Output of a DFT surrogate (not calculations)

Within ML-r2SCAN+rVV10, ZrOSe (R-3m) is found to have a predicted energy gap of 1.40 eV. amorphous aluminum tin hafnium oxide (Sn/(Al+Sn+Hf) = 0.28, Hf/(Al+Sn+Hf) = 0.09) was studied in ML-r2SCAN+rVV10 (remark: a learned potential made the glass), where its mass density (ρ) equals 5.09 g/cc. The (011) surface of AgVTeO6 (Imma) was studied in ML-r2SCAN, where its IP equals 6.04 eV. Within ML-r2SCAN with HSE06 band edges, Ca5Ge3 on Si(001) (remark: this method failed a lab check) is found to have a ΦBn of 0.47 eV. Within ML-r2SCAN, an amorphous SiO2–HfO2 dielectric stack incorporating a layer of P–Na–O with cation fractions of 75% P and 25% Na (remark: a learned potential made the glass; this method failed a lab check; the HfO2 is largely crystalline) is found to have a ΔVT of -0.829 V. Within ML-r2SCAN, BaPtWO6 (P312) is found to have a mh of 2.32 m_0. Li9AlH12Rh2 (R-3) was studied in ML-r2SCAN, where its predicted energy gap equals 0.23 eV. Within ML-r2SCAN, the (001) surface of Ra2O(O2) (I41/amd) is found to have an IP of 3.18 eV. Within ML-r2SCAN, ordered Mg0.0625Zn0.9375O (Cm) is found to have an ε∞ (r2SCAN) of 4.20. Within ML-r2SCAN+D3, amorphous Se-Ge-S (36 at.% Ge and 22 at.% S, balance Se) (remark: a learned potential made the glass) is found to have a per-atom formation energy of -0.21 eV atom⁻¹. Cu2GeAs2Sc (Cm) was studied in ML-r2SCAN, where its B0 equals 94 GPa. Ba12NiB3Pt2 (P3m1) was studied in ML-r2SCAN, where its B0 equals 12.0 GPa.